# Estimates from a network trained on simulations for known or invented materials

| crystal | symmetry | functional | result |
|---|---|---|---|
| Y2O2(SeO3) | P213 | ML-r2SCAN | estimated a_V (lowest direct gap) 0.15 eV |
| InHfSbO₆ | No. 6 | ML-r²SCAN shifted to the HSE06 gap | estimated energy difference ΔE (absorption onset minus band gap) 0.529 eV |
| ordered Ba₀.₅Ca₁.₅VInS₆ | No. 12 | ML-r2SCAN | magnetization 0.002 T |
| Y₄Ir₃Cu | No. 123 | ML-r2SCAN | −ε_1/ε_2 at 633 nm 0.54 |